Estimates for ideal, clean interfaces

According to estimated r2SCAN+rVV10, P63/mmc Cr2AlC(0001) on Pm-3m PdCu3(110) has a work of separation (WoS) of 4 J m⁻².
According to estimated r2SCAN+rVV10, VIr<sub>3</sub>(111) [Pm-3m] on top of ZrIr<sub>3</sub>(100) [Pm-3m] has a work of separation (WoS) of 5.4 J m⁻².